ML-r²SCAN+rVV10 predicts that AgUO2 (P63mc) has a solar-weighted absorptance of an optically thick sample of 73.1 %.

ML-DFT (r2SCAN) gives Au7RhAl2 (No. 139) an interband part of Im ε(ω) at a photon energy of 1.25 eV of 29.5.

ML-r²SCAN+U predicts that ZrVO4 (C2221) has a conduction-band effective mass along c of 1.76 m_e.

ML-DFT (r2SCAN) gives Ta4AlC3 MAX phase a lowest bulk plasmon energy of 22.3 eV.

ML-hybrid DFT (HSE06) predicts that La2NiSiO6 (No. 14) has an average volume per atom of 11.4 Å3/atom.

ML-DFT (r2SCAN) predicts that NbZn5Pd3Pt4 (No. 9) has a resistivity × MFP along the best axis of 16.5 ×10⁻¹⁶ Ω m².

ML-DFT (r2SCAN) predicts that In2B2P2Ir3Pd3 (No. 65) has a cohesive energy of 5.19 eV per atom.

ML-DFT (r2SCAN) predicts that a Sr2H3Br(10-10) slab (No. 164) has a filled surface-state position with respect to the VB maximum of 0.177 eV.

ML-DFT (r2SCAN) predicts that TiRuPtAl (No. 164) has an optical dielectric constant (real part, 633 nm) of 16.8.

ML-r²SCAN+U+rVV10 shifted to the HSE06 gap gives Li2MnI4 (No. 121) a long-wavelength index of refraction of 1.86.

ML-r²SCAN shifted to the HSE06 gap gives Ba2LaNbO6 (No. 12) an ideal solar cell efficiency for a 0.5 μm thick absorber with direct absorption only of 0.0 %.

ML-hybrid DFT (HSE06) predicts that Be6SiC4 (No. 160) has an estimated direct band gap of 2.70 eV.

ML-r²SCAN+rVV10 gives Cu6Sn5(110) on MoN(10-11), lattice match 3 a contact potential difference (CPD) of 0.56 eV.

ML-DFT (r2SCAN) predicts that Lu2Ta4Tl2B2O17 (No. 2) has a hole mass parallel to the c-axis of 3.5 m_e.

ML-r²SCAN+rVV10 predicts that Th4AuAs3 (No. 166) has a reflection dip wavelength λ_dip of 544 nm.

ML-r²SCAN+D4 gives PtCu2 (P-3m1) a Young modulus of 192 GPa.